# Learned estimates of DFT results for real and hypothetical materials (not calculations)

[an ML model of a dielectric-dependent hybrid with spin–orbit coupling] La0.5Y0.5Al0.5Ga0.5O3/Pb0.5Ba0.5ZrO3 interface, (001) orientation, at the in-plane lattice constant of SrZr0.75Hf0.25O3 (remark: this method failed a lab check): valence band offset Ev(La0.5Y0.5Al0.5Ga0.5O3) − Ev(Ba0.5Pb0.5ZrO3) = -0.6 eV
[an ML model of a dielectric-dependent hybrid with spin–orbit coupling] NaTaO3/NaSbO3 interface, (001) orientation, at the in-plane lattice constant of LaAl0.75Ga0.25O3 (remark: this method failed a lab check): valence band offset Ev(NaTaO3) − Ev(NaSbO3) = 0.6 eV
[an ML model of a dielectric-dependent hybrid with spin–orbit coupling] La0.5Y0.5Al0.25Ga0.75O3/Pb0.5Sr0.5TiO3 interface, (001) orientation, at the in-plane lattice constant of NaTaO3 (remark: this method failed a lab check): valence band offset Ev(La0.5Y0.5Al0.25Ga0.75O3) − Ev(Sr0.5Pb0.5TiO3) = -1.3 eV
[an ML model of a dielectric-dependent hybrid with spin–orbit coupling] β-Ga2O3/β-In0.5Al0.5GaO3 interface, (001) orientation, at the in-plane lattice constant of β-AlIn0.25Ga0.75O3 (remark: this method failed a lab check): valence band offset Ev(β-Ga2O3) − Ev(β-Al0.5In0.5GaO3) = -0.3 eV
[an ML model of a dielectric-dependent hybrid with spin–orbit coupling] Ba0.5Pb0.5Hf0.75Sn0.25O3/LaSc0.75Al0.25O3 interface, (001) orientation, at the in-plane lattice constant of Ba0.5Pb0.5Hf0.75Sn0.25O3 (remark: this method failed a lab check): valence band offset Ev(Ba0.5Pb0.5Hf0.75Sn0.25O3) − Ev(LaAl0.25Sc0.75O3) = 0.2 eV
[an ML model of a dielectric-dependent hybrid with spin–orbit coupling] BaGe0.25Hf0.75O3/NaSbO3 interface, (001) orientation, at the in-plane lattice constant of LaScO3 (remark: this method failed a lab check): valence band offset Ev(BaHf0.75Ge0.25O3) − Ev(NaSbO3) = 0.1 eV
[an ML model of a dielectric-dependent hybrid with spin–orbit coupling] PbSn0.75Zr0.25O3/PbGe0.25Ti0.75O3 interface, (001) orientation, at the in-plane lattice constant of PbZr0.25Sn0.75O3 (remark: this method failed a lab check): valence band offset Ev(PbZr0.25Sn0.75O3) − Ev(PbTi0.75Ge0.25O3) = -0.3 eV
[an ML model of a dielectric-dependent hybrid with spin–orbit coupling] PbZrO3/LaScO3 interface, (001) orientation, at the in-plane lattice constant of LaInO3 (remark: this method failed a lab check): valence band offset Ev(PbZrO3) − Ev(LaScO3) = 0.8 eV
[an ML model of a dielectric-dependent hybrid with spin–orbit coupling] β-AlIn0.25Ga0.75O3/β-AlGaO3 on β-Al0.75In0.25GaO3(001) (remark: this method failed a lab check): valence band offset Ev(β-AlIn0.25Ga0.75O3) − Ev(β-AlGaO3) = 0.0 eV
[an ML model of a dielectric-dependent hybrid with spin–orbit coupling] BiScO3/CaHfO3 interface, (001) orientation, at the in-plane lattice constant of SrTiO3 (remark: this method failed a lab check): valence band offset Ev(BiScO3) − Ev(CaHfO3) = 1.3 eV
[an ML model of a dielectric-dependent hybrid with spin–orbit coupling] β-Ga2O3/β-AlIn0.25Ga0.75O3 on β-Al1.25In0.25Ga0.5O3(001) (remark: this method failed a lab check): valence band offset Ev(β-Ga2O3) − Ev(β-AlIn0.25Ga0.75O3) = 0.1 eV
[an ML model of a dielectric-dependent hybrid with spin–orbit coupling] β-Al1.25In0.25Ga0.5O3/β-Ga1.5Al0.5O3 interface, (010) orientation, at the in-plane lattice constant of β-Al0.5In0.5GaO3 (remark: this method failed a lab check): valence band offset Ev(β-Al1.25In0.25Ga0.5O3) − Ev(β-Al0.5Ga1.5O3) = -0.2 eV
[an ML model of a dielectric-dependent hybrid with spin–orbit coupling] LaGa0.25Sc0.75O3/YIn0.75Lu0.25O3 on SrTiO3(001) (remark: this method failed a lab check): valence band offset Ev(LaGa0.25Sc0.75O3) − Ev(YIn0.75Lu0.25O3) = -0.2 eV
[an ML model of a dielectric-dependent hybrid with spin–orbit coupling] β-In0.5Ga1.5O3/β-Al0.25In0.5Ga1.25O3 on β-Ga2O3(001) (remark: this method failed a lab check): valence band offset Ev(β-In0.5Ga1.5O3) − Ev(β-Al0.25In0.5Ga1.25O3) = -0.1 eV
[an ML model of a dielectric-dependent hybrid with spin–orbit coupling] CaHfO3/PbTi0.75Zr0.25O3 interface, (001) orientation, at the in-plane lattice constant of Y0.5Bi0.5Al0.5Lu0.5O3 (remark: this method failed a lab check): valence band offset Ev(CaHfO3) − Ev(PbZr0.25Ti0.75O3) = -1.4 eV
[an ML model of a dielectric-dependent hybrid with spin–orbit coupling] β-AlGa0.5In0.5O3/β-Ga1.25Al0.75O3 interface, (010) orientation, at the in-plane lattice constant of β-Al0.25In0.5Ga1.25O3 (remark: this method failed a lab check): valence band offset Ev(β-AlIn0.5Ga0.5O3) − Ev(β-Al0.75Ga1.25O3) = -0.1 eV
[an ML model of a dielectric-dependent hybrid with spin–orbit coupling] CaSnO3/Na0.5K0.5SbO3 interface, (001) orientation, at the in-plane lattice constant of BaTiO3 (remark: this method failed a lab check): valence band offset Ev(CaSnO3) − Ev(K0.5Na0.5SbO3) = -0.2 eV
[an ML model of a dielectric-dependent hybrid with spin–orbit coupling] β-Ga0.5Al1.5O3/β-Al1.25In0.25Ga0.5O3 interface, (010) orientation, at the in-plane lattice constant of β-Ga2O3 (remark: this method failed a lab check): valence band offset Ev(β-Al1.5Ga0.5O3) − Ev(β-Al1.25In0.25Ga0.5O3) = 0.0 eV
[an ML model of a dielectric-dependent hybrid with spin–orbit coupling] SrSnO3/KTaO3 interface, (001) orientation, at the in-plane lattice constant of Ca0.5Pb0.5Sn0.5Ti0.5O3 (remark: this method failed a lab check): valence band offset Ev(SrSnO3) − Ev(KTaO3) = -0.4 eV
[an ML model of a dielectric-dependent hybrid with spin–orbit coupling] AgNb0.75Ta0.25O3/Sr0.5Ba0.5TiO3 interface, (001) orientation, at the in-plane lattice constant of KTaO3 (remark: this method failed a lab check): valence band offset Ev(AgTa0.25Nb0.75O3) − Ev(Ba0.5Sr0.5TiO3) = 0.4 eV
[an ML model of a dielectric-dependent hybrid with spin–orbit coupling] KSbO3/NaSbO3 interface, (001) orientation, at the in-plane lattice constant of Ba0.5Pb0.5TiO3 (remark: this method failed a lab check): valence band offset Ev(KSbO3) − Ev(NaSbO3) = 0.3 eV
[an ML model of a dielectric-dependent hybrid with spin–orbit coupling] Ba0.5Sr0.5HfO3/SrZrO3 on PbTiSe3(001) (remark: this method failed a lab check): valence band offset Ev(Ba0.5Sr0.5HfO3) − Ev(SrZrO3) = 0.1 eV
[an ML model of a dielectric-dependent hybrid with spin–orbit coupling] NaNb0.75Ta0.25O3/KNbO3 interface, (001) orientation, at the in-plane lattice constant of NdGaO3 (remark: this method failed a lab check): valence band offset Ev(NaTa0.25Nb0.75O3) − Ev(KNbO3) = -0.2 eV
[an ML model of a dielectric-dependent hybrid with spin–orbit coupling] PbTi0.25Sn0.75O3/BiGaO3 interface, (001) orientation, at the in-plane lattice constant of BaTiO3 (remark: this method failed a lab check): valence band offset Ev(PbSn0.75Ti0.25O3) − Ev(BiGaO3) = -0.2 eV